Estimates from a network trained on simulations for known or invented materials (not calculations):

ML-HSE06 hybrid DFT predicts that BaZrBi2 [R-3m] has an estimated E_gap of 0.00 eV.

ML-GW (G0W0 from r2SCAN) predicts that HgTlO3 [R3c] has an estimated E_gap of 0.47 eV.

ML-HSE06 hybrid DFT gives K2Rb4GaSbF12 [R3] an estimated E_gap of 5.88 eV.

ML-HSE06 hybrid DFT predicts that Sc2Co2Ge2C [C2/m] has an estimated E_gap of 0.00 eV.

ML-DD-RSH-CAM with spin-orbit coupling gives ZnBi2Te3Se [Pmm2] an estimated E_gap of 0.43 eV.

ML-HSE06 hybrid DFT gives H32C27N4O12 [P1] an estimated E_gap of 3.14 eV.

ML-HSE06 hybrid DFT predicts that CdAlSnSb3 [Imm2] has an estimated E_gap of 0.29 eV.

ML-HSE06 hybrid DFT gives GeTeO4 [P-3] an estimated E_gap of 4.17 eV.

ML-HSE06 hybrid DFT predicts that HgLi2SnOS3 [P-1] has an estimated E_gap of 2.50 eV.

ML-HSEsol gives Gd2Sc2SnGeO9 [P21] an estimated E_gap of 3.72 eV.

an ML model of an optimally tuned hybrid with spin-orbit coupling gives CaSiN2 [Cmce] an estimated E_gap of 5.16 eV.

ML-HSE06 hybrid DFT predicts that Na3Sr2F7 [C2/m] has an estimated E_gap of 8.23 eV.

ML-HSE06 hybrid DFT gives ordered Cs0.5Rb0.5Cu2I3 [Pnma] an estimated E_gap of 3.39 eV.

ML-HSE06 hybrid DFT gives Ti3Te [I-4] an estimated E_gap of 0.00 eV.

ML-G0W0 with spin-orbit coupling predicts that ThSn3O8 [P-42m] has an estimated E_gap of 4.08 eV.

ML-HSE06 hybrid DFT gives C10H18MnN4O10 [C2/m] an estimated E_gap of 3.68 eV.